Approximate values from a learned model for possibly hypothetical materials (not calculations).

[ML-r²SCAN] Ga3ScP4 in I-42m: maximum longitudinal piezoelectric coefficient d_33* = 1 pC/N
[ML-r²SCAN] CdMgSi2P4 in I-4: maximum longitudinal piezoelectric coefficient d_33* = 1 pC/N
[ML-r²SCAN] In7S10 in R32: maximum longitudinal piezoelectric coefficient d_33* = 8 pC/N
[ML-r2SCAN+rVV10 and r2SCAN] Ag2ScAlSe4 in I-4: maximum longitudinal piezoelectric coefficient d_33* = 10 pC/N
[ML-r²SCAN] ZnCd2S3 in Cmc2_1: maximum longitudinal piezoelectric coefficient d_33* = 7 pC/N
[ML-r²SCAN] SrZn7O8 in P3m1: maximum longitudinal piezoelectric coefficient d_33* = 17 pC/N
[ML-r²SCAN] Ag2Ga2TeSe3 in C2: maximum longitudinal piezoelectric coefficient d_33* = 5 pC/N
[ML-r²SCAN] CdBeSi2P4 in Pca2_1: maximum longitudinal piezoelectric coefficient d_33* = 1 pC/N
[ML-r2SCAN+rVV10 and r2SCAN] MgInGaSe4 in I-4: maximum longitudinal piezoelectric coefficient d_33* = 4 pC/N
[ML-r2SCAN+rVV10 and r2SCAN] Zn3MgS4 in P-43m: maximum longitudinal piezoelectric coefficient d_33* = 2 pC/N
[ML-r²SCAN] CdZnSeTe in R3m: maximum longitudinal piezoelectric coefficient d_33* = 2 pC/N
[ML-r2SCAN+rVV10 and r2SCAN] K3WO(SH)S3 in Pmn21: maximum longitudinal piezoelectric coefficient d_33* = 4 pC/N
[ML-r2SCAN+rVV10 and r2SCAN] In2Te2Se in Imm2: maximum longitudinal piezoelectric coefficient d_33* = 9 pC/N
[ML-r2SCAN+rVV10 and r2SCAN] NdPdSb in C2: maximum longitudinal piezoelectric coefficient d_33* = 6 pC/N
[ML-r2SCAN+U and HSE06] SrPbMnGeO5 in C2: maximum longitudinal piezoelectric coefficient d_33* = 12 pC/N
[ML-r²SCAN] CdSiN2 in I-42d: maximum longitudinal piezoelectric coefficient d_33* = 2 pC/N
[ML-r2SCAN+U and HSE06] RuMg2YO6 in R3: maximum longitudinal piezoelectric coefficient d_33* = 7 pC/N
[ML-r²SCAN] Mg2ScPO6 in R3: maximum longitudinal piezoelectric coefficient d_33* = 4 pC/N
[ML-r2SCAN+U and HSE06] Ti14Cr7Ir3W3O52 in P4_2nm: maximum longitudinal piezoelectric coefficient d_33* = 2 pC/N
[ML-r2SCAN+rVV10 and r2SCAN] MgInTlSe4 in I-4: maximum longitudinal piezoelectric coefficient d_33* = 8 pC/N
[ML-r2SCAN+rVV10 and r2SCAN] ZrSiTe3Se in Cmc21: maximum longitudinal piezoelectric coefficient d_33* = 7 pC/N
[ML-r2SCAN+rVV10 and r2SCAN] ZnMgP2Se6 in R3: maximum longitudinal piezoelectric coefficient d_33* = 3 pC/N
[ML-r2SCAN and HSE06] Cu2AsVO7 in Cm: maximum longitudinal piezoelectric coefficient d_33* = 7 pC/N
[ML-r²SCAN] SnGeSi2 in I-42d: maximum longitudinal piezoelectric coefficient d_33* = 0 pC/N